Learned estimates of DFT results for materials that may not exist (not simulated directly):

We ran ML-r²SCAN+rVV10 on orthorhombic RuAs2(010) deposited on tetragonal Ba2CaWO6(112) (remark: this method failed a lab check) and found that its ideal work of separation is 1.06 J m⁻².
We ran ML-r²SCAN+rVV10 on F-43m SiC(110) on I-4 ZnGa2Te4(100) (remark: this method failed a lab check) and found that its ideal work of separation is 0.89 J m⁻².
When P63/mmc Mg(0001) on Pbcm PbO(100) is calculated with ML-r²SCAN+rVV10 (remark: this method failed a lab check), the ideal work of separation is 0.30 J m⁻².
We ran ML-r²SCAN+rVV10 on NaCl-type PaN(100) deposited on cubic ScAl3(100) (remark: this method failed a lab check) and found that its ideal work of separation is 2.36 J m⁻².
When cubic SrO(100) deposited on monoclinic PbTi3O7(001) is calculated with ML-r²SCAN+rVV10 (remark: this method failed a lab check), the ideal work of separation is 1.41 J m⁻².
We ran ML-r²SCAN+rVV10 on tetragonal ZnF2(110) deposited on zircon-type HfSiO4(101) (remark: this method failed a lab check) and found that its ideal work of separation is 1.15 J m⁻².
When hexagonal LiPd(10-11) deposited on monoclinic NbAs2(001), fit 4 is calculated with ML-r²SCAN+rVV10 (remark: this method failed a lab check), the ideal work of separation is 2.75 J m⁻².
We ran ML-r²SCAN+rVV10 on trigonal BeF2(10-11) deposited on orthorhombic Ta5B6(010) (remark: this method failed a lab check) and found that its ideal work of separation is 1.28 J m⁻².
We ran ML-r²SCAN+rVV10 on face-centered cubic Au(100) deposited on tetragonal TaRu(101), fit 4 (remark: this method failed a lab check) and found that its ideal work of separation is 3.55 J m⁻².
We ran ML-r²SCAN+rVV10 on cubic Ir(111) deposited on tetragonal Zr3GeO8(101) (remark: this method failed a lab check) and found that its ideal work of separation is 1.64 J m⁻².
When tetragonal Ag2BaGeS4(001) deposited on cubic Cs2TeCl6(111) is calculated with ML-r²SCAN+rVV10 (remark: this method failed a lab check), the ideal work of separation is 0.28 J m⁻².
When hexagonal MoS2(0001) deposited on TiSi2(001) [Fddd] is calculated with ML-r²SCAN+rVV10 (remark: this method failed a lab check), the ideal work of separation is 0.78 J m⁻².